- HgLa2Te4 (I-4), neutral Te vacancy, Te-rich: ML-r²SCAN+rVV10 ΔE_f 1.78 eV
- tetragonal ZnF₂(101)/cubic CuBr(110) stack: ML-r²SCAN+rVV10 (remark: this method failed a lab check) W_sep 0.34 J/m2